Estimated by a model fitted to DFT

[surrogate r2SCAN+rVV10] antifluorite Mg2Si(111) grown on antifluorite Na2O(110): work of interfacial separation = 1.43 J/m^2
[surrogate r2SCAN+rVV10] C49 ZrSi2(001) grown on hexagonal Tb(10-10): work of interfacial separation = 2.99 J/m^2
[surrogate r2SCAN+rVV10] Fd-3m LaNi2(110) on Fm-3m KI(100) (remark: this method failed a lab check: work of separation): work of interfacial separation = 0.51 J/m^2
[surrogate r2SCAN+rVV10] tetragonal FePd(101) grown on hexagonal MgTe(10-10) (remark: this method failed a lab check: work of separation): work of interfacial separation = 1.17 J/m^2
[surrogate r2SCAN+rVV10] Y(0001) on Mo2C(110) (ζ-Fe2N structure) (remark: this method has passed no lab check, and failed one on pairs that react): work of separation (WoS) = 3.62 J/m^2
[surrogate r2SCAN+rVV10] Fm-3m LiI(110) on P42/mnm GeO2(110): work of interfacial separation = 0.92 J/m^2
[surrogate r2SCAN+rVV10] tetragonal Co2B(110) grown on hexagonal VB2(10-11): work of interfacial separation = 4.51 J/m^2
[surrogate r2SCAN+rVV10] Pb(111) on TiO2(101) (rutile structure) (remark: this method failed a lab check: a work of adhesion's change between two substrates): work of separation (WoS) = 0.47 J/m^2
[surrogate r2SCAN+rVV10] rhombohedral LaCuO2(01-12) grown on tetragonal CsN3(112): work of interfacial separation = 0.73 J/m^2
[surrogate r2SCAN+rVV10] rhombohedral B13C2(01-12) grown on hexagonal WS2(0001) (remark: this method failed a lab check: work of separation): work of interfacial separation = 0.6 J/m^2
[surrogate r2SCAN+rVV10] orthorhombic Co2Si(001) grown on tetragonal PtS(101) (remark: this method failed a lab check: work of separation): work of interfacial separation = 2.22 J/m^2
[surrogate r2SCAN+rVV10] fcc Pd(110) grown on orthorhombic PdF4(110) (remark: this method failed a lab check: work of separation): work of interfacial separation = 2.14 J/m^2